Estimates for ideal, clean interfaces

estimated r2SCAN+rVV10 run on MgAg(100)/Hf2Si(001) interface finished: work of separation = 2.99 J/m²
estimated r2SCAN+rVV10 run on P4/mmm SrNb4O6(001) on Fd-3m ZnAl2O4(100) (remark: this method failed a lab check: work of separation) finished: work of separation = 2.53 J/m²
estimated r2SCAN+rVV10 run on TiTe2(0001)/Ag2ZnSiS4(010) interface (remark: this method failed a lab check: work of separation) finished: work of separation = 0.32 J/m²
estimated r2SCAN+rVV10 run on Pnma PtGe(101) on Cmcm Hf3AlN(001) finished: work of separation = 3.27 J/m²